Surrogate-model predictions

{"formula": "zinc-blende ZnSe", "case": "Ta substituting Zn and migrating via a Zn vacancy with charge -2", "xc": "ML-estimated r2SCAN", "long-range migration barrier [eV]": 1.71}
{"formula": "bixbyite Y2O3", "case": "Hf on Y's site next to interstitial Cu", "xc": "ML-HSE06", "binding energy (positive if they attract) (Hf_Y(+1) + Cu_i(-1) → Hf_Y–Cu_i(0)) [eV]": 0.69}
{"formula": "anatase (TiO2)", "case": "one C atom in place of a host O atom in the first coordination shell of Zn on the Ti sublattice", "xc": "ML-estimated HSE06", "remark": "shallow levels aren't counted", "+2/-1 thermodynamic level (from VBM) [eV]": 3.51}
{"formula": "β-Si3N4", "case": "Ga occupying one N site in the first coordination shell of P on the Si sublattice", "xc": "ML-predicted HSE06", "remark": "shallow levels aren't counted", "location of ε(-2/-3) above the valence band edge [eV]": 5.25}
{"formula": "Cu2O", "sg": "Pn-3m", "case": "interstitial titanium diffusion, cuprite, charge +1", "xc": "ML-estimated r2SCAN", "migration energy [eV]": 0.63}
{"formula": "HfSiO4", "sg": "I41/amd", "case": "C_O-In_Si pair", "xc": "surrogate HSE06", "binding energy (positive if they attract) (Fermi level at the valence band's top) [eV]": 2.75}
{"formula": "rutile SnO2", "case": "complex of F substituting for O and an extra, interstitial Li atom", "xc": "ML-estimated HSE06", "binding energy (positive if they attract) (Fermi level at mid-gap) [eV]": -0.34}
{"formula": "β-Ga2O3", "case": "Fe_i interstitial beside Hf on the Ga site", "xc": "ML-HSE06", "neutral binding energy [eV]": 0.1}